Estimated by a model fitted to DFT

compound & space group & case & theory & remark & result \\
\hline
cubic yttrium sesquioxide & - & N at the O position next to Ta at the Y position & surrogate HSE06 & shallow levels aren't counted & E_CBM - E(0/−) 0.45 eV \\
zinc-blende ZnTe & F4̄3m & Fe hopping between interstitial positions, q=0 & estimated r²SCAN & - & migration barrier 0.48 eV \\
wurtzite aluminium nitride & P6₃mc & Mn at the Al position next to Y at the Al position & surrogate HSE06 & shallow levels aren't counted & E(+/0) - E_VBM 1.33 eV \\
hexagonal lanthanum sesquioxide & P3̄m1 & Sn at the La position next to Zr at the La position & ML-predicted HSE06 & - & Eb (neutral defects, energy cost of separating the pair) 2.15 eV \\
zinc-blende aluminium arsenide & F4̄3m & W hopping between interstitial positions, q=0 & ML-predicted r²SCAN & - & migration barrier 1.67 eV \\
α-quartz germanium(IV) oxide & - & Cu at the Ge position next to interstitial H & surrogate HSE06 & - & Eb (Cu_Ge[2−] + Hᵢ[+] -> (Cu_Ge-Hᵢ)[−], energy cost of separating the pair) 2.7 eV \\
α-aluminum(III) oxide & R3̄c & interstitial H next to interstitial N & estimated HSE06 & - & Eb (n-type limit, EF = Ec, energy cost of separating the pair) 0.07 eV \\
monoclinic indium gallium zinc oxide & P2/m & Se at the O position next to Y at the Zn position, ordered alloy phase & ML-predicted HSE06 & - & Eb (neutral defects, energy cost of separating the pair) -0.01 eV \\
α-quartz silicon(IV) oxide & P3₂21 & F at the O position next to interstitial Cu & surrogate HSE06 & - & Eb (neutral defects, energy cost of separating the pair) 4.15 eV \\
3C-carborundum & F4̄3m & migration of the O_Si–V_Si pair, q=+1 & ML-HSE06 & - & migration barrier 7.51 eV \\
baddeleyite-type hafnium(IV) oxide & - & As at the Hf position next to C at the O position & ML-predicted HSE06 & shallow levels aren't counted & E(3−/5−) - E_VBM 5.44 eV \\
rock-salt zirconium(III) nitride & Fm3̄m & migration of the Pt_N–V_N pair & ML-predicted r²SCAN & - & migration barrier 3.72 eV \\
ceria (ceric oxide) & Fm3̄m & Ce antisite on the O site next to In at the Ce position & ML-estimated HSE06 & - & Eb (Ce_O[7+] + In_Ce[0] -> (Ce_O-In_Ce)[7+], energy cost of separating the pair) 1.84 eV \\
hexagonal gallium mononitride & - & Ta at the Ga position next to interstitial Na & ML-HSE06 & - & Eb (Ta_Ga[0] + Naᵢ[+] -> (Ta_Ga-Naᵢ)[+], energy cost of separating the pair) 0.28 eV \\
cubic indium monophosphide & F4̄3m & Ba at the In position next to a P monovacancy & estimated HSE06 & - & Eb (Ba_In[−] + V_P[3+] -> (Ba_In-V_P)[2+], energy cost of separating the pair) 1.81 eV \\
diamond-cubic germanium & - & Sn at a substitutional site next to interstitial C & ML-HSE06 & - & Eb (Sn_Ge[0] + Cᵢ[+] -> (Sn_Ge-Cᵢ)[+], energy cost of separating the pair) 0.22 eV \\
bixbyite In2O3 & Ia-3 & S on O's site next to W on In's site & ML-predicted HSE06 & - & Eb (n-type limit, EF = Ec, energy cost of separating the pair) -0.03 eV \\
alpha-tin(II) oxide & P4/nmm & Sr at the Sn position next to an O monovacancy & ML-estimated HSE06 & shallow levels aren't counted & E(2+/0) - E_VBM 0.38 eV \\
cubic gallium monoarsenide & - & Zr at the Ga position next to interstitial Be & ML-estimated HSE06 & - & Eb (Zr_Ga[+] + Beᵢ[0] -> (Zr_Ga-Beᵢ)[+], energy cost of separating the pair) 0.39 eV \\
beta-Ga2O3 & C2/m & Zn on Ga's site next to interstitial C & estimated HSE06 & shallow levels aren't counted & E(3+/+) - E_VBM 0.44 eV \\
zircon-type hafnium(IV) silicate & I4₁/amd & migration of the N_O–V_O pair, q=0 & estimated r²SCAN & - & migration barrier 3.14 eV \\
HfZrO4 & Pc & vacancy of Zr next to interstitial Be, an ordered alloy & surrogate HSE06 & - & Eb (V_Zr[−] + Beᵢ[2+] -> (V_Zr-Beᵢ)[+], energy cost of separating the pair) 2.26 eV \\
rhombohedral lithium metatantalate & R3c & As hopping between interstitial positions, q=-1 & ML-estimated r²SCAN & - & migration barrier 0.73 eV \\
rock-salt titanium(IV) carbide & Fm3̄m & migration of the Sn_Ti–V_Ti pair & ML-predicted r²SCAN & - & migration barrier 5.24 eV \\